{"formula": "Na4AgAt5", "sg": "R-3m, rhombohedral", "xc": "ML-r2SCAN+rVV10", "electron effective mass m* [mₑ]": 0.218}
{"formula": "YGa2/InGaAs2(001) Schottky junction", "xc": "ML-r2SCAN", "interfacial energy per unit area (γ_int) [J/m^2]": 0.07}
{"formula": "Tl2BeF4(001) [Pnma]/Mg2Ge(110) [Fm-3m] heterostructure", "xc": "ML-r2SCAN+rVV10 with HSE06 band edges", "valence-band edge of Tl2BeF4 above that of Mg2Ge [eV]": -4.08}
{"formula": "Ag2ZrAl", "sg": "P2/m, monoclinic", "case": "(001) surface", "xc": "ML-r2SCAN", "surface energy [J/m^2]": 1.10}
{"formula": "ScInS2", "sg": "R-3m, rhombohedral", "xc": "ML-G0W0 with spin-orbit coupling", "predicted bandgap energy [eV]": 1.22}
{"formula": "YbCuSnAs", "sg": "P4/nmm, tetragonal", "case": "(101) surface", "xc": "ML-RPBE", "DFT (RPBE) adsorption energy for H* [eV]": -0.13}
{"formula": "Ca2NiCoN2", "sg": "P42/mnm, tetragonal", "case": "(112) surface", "xc": "ML-PBEsol", "surface energy [J/m^2]": 1.47}
{"formula": "amorphous Y2O3-Ta2O5 (molar ratio 91:9)", "xc": "ML-r2SCAN+rVV10", "remark": "a learned potential made the glass", "mass density [g/cm3]": 5.50}